These calculated values have been blurred a little, so none is exact

When B on Mg's site next to a vacancy of Mg in MgO (Fm-3m) is calculated with approximate HSE06, the binding energy (positive if they attract) (B_Mg(+1) + v_Mg(+1) → B_Mg–v_Mg(+2)) is 0.64 eV.
We ran approximate HSE06 on a defect pair of a N-for-O substitution and a Zr-for-Si substitution in alpha-quartz O2Si (P3221) and found that its binding energy (positive if they attract) (between neutral defects) is -0.66 eV.
We ran approximate HSE06 on a defect pair of a Re-for-Mo substitution and a Se-for-S substitution in molybdenite (MoS2) (P63/mmc) (remark: the donor level of Re_Mo is probably too deep) and found that its binding energy (positive if they attract) (Re_Mo(0) + Se_S(0) → Re_Mo–Se_S(0)) is -0.12 eV.
We ran approximate HSE06 on a defect pair of a P-for-Si substitution and a P-for-Si substitution in zinc blende Si0.5Ge0.5 (ordered alloy) (remark: P_Si–P_Si can rearrange into a lower defect; P_Si(+1) can rearrange into a lower defect) and found that its binding energy (positive if they attract) (between neutral defects) is -0.06 eV.
We ran approximate HSE06 on a defect pair of a La-for-Zr substitution and a Ta-for-Zr substitution in monoclinic O2Zr (P21/c) and found that its binding energy (positive if they attract) (La_Zr(-1) + Ta_Zr(+1) → La_Zr–Ta_Zr(0)) is 0.69 eV.
When a defect pair of a Ba-for-Hf substitution and a Ca-for-Hf substitution in monoclinic HfO2 (P21/c) is calculated with approximate HSE06 (remark: the host may rearrange around Ba_Hf–Ca_Hf(0); the host may rearrange around Ba_Hf(0); the host may rearrange around Ca_Hf(0)), the binding energy (positive if they attract) (between neutral defects) is 1.14 eV.
When a defect pair of a Ga-for-In substitution and F in an interstitial position in bixbyite In2O3 (Ia-3) is calculated with approximate HSE06 (remark: Ga_In–F_i can rearrange into a lower defect; F_i can rearrange into a lower defect), the binding energy (positive if they attract) (Ga_In(0) + F_i(-1) → Ga_In–F_i(-1)) is 0.51 eV.
We ran approximate HSE06 on a defect pair of an As substitutional and a N substitutional in diamond (C) and found that its binding energy (positive if they attract) (between neutral defects) is 2.75 eV.
When a defect pair of antisite Ga on the Zn sublattice and a W-for-In substitution in GaInO4Zn (P2/m) (ordered alloy) is calculated with approximate HSE06 (remark: Ga_Zn–W_In(+4) may not be converged; W_In(+3) may not be converged), the binding energy (positive if they attract) (Fermi level at mid-gap) is -0.96 eV.
When a boron–nitrogen divacancy in BN (F-43m) is calculated with approximate HSE06 (remark: v_B(-3) may not be converged; v_N can rearrange into a lower defect), the binding energy (positive if they attract) (Fermi level at the conduction band's bottom) is 1.81 eV.
We ran approximate HSE06 on F on O's site next to Y on Al's site in α-Al2O3 (R-3c) and found that its binding energy (positive if they attract) (F_O(+1) + Y_Al(0) → F_O–Y_Al(+1)) is 0.14 eV.
We ran approximate HSE06 on a defect pair of an Al-for-Ga substitution and an As-for-N substitution in GaN and found that its binding energy (positive if they attract) (Fermi level at mid-gap) is 0.43 eV.